ML estimates for known or invented materials.

1. Li$_2$CdGe(01$\bar{1}$2) surface [P$\bar{3}$m1, No. 164]: ML-DFT-r2SCAN surface energy 0.6 J m⁻²
2. LaNi$_2$SbP [P4/nmm, No. 129]: ML-DFT-r2SCAN modulus of rigidity 57 GPa
3. Ca$_2$NiMoO$_6$ [R$\bar{3}$m, No. 166]: ML-DFT-r2SCAN modulus of rigidity 58 GPa
4. C$_{29}$H$_4$ [P$\bar{3}$m1, No. 164]: ML-DFT-PBEsol estimated E$_{gap}$ 0.0 eV
5. Rb$_6$Th$_3$TaI$_{15}$Cl$_7$ [C2/m, No. 12]: ML-r²SCAN+rVV10 effective mass of a hole (m*$_h$) 6 m0
6. YbAl [Pm$\bar{3}$m, No. 221], $\mathrm{V_{Yb}}^{0}$ center, at the Yb-rich extreme: ML-DFT-r2SCAN formation energy 2.0 eV
7. tetragonal WSi$_2$(001)/BiHoO$_3$(010) [Cc] contact: ML-r²SCAN+rVV10 with HSE06 band edges (remark: this method failed a lab check; 4f levels left out) n-type SBH 0.9 eV
8. AgScP$_2$O$_7$ [P3m1, No. 156]: ML-DFT-HSE06 electronic part of the relative permittivity (ε$_{el}$) 2.8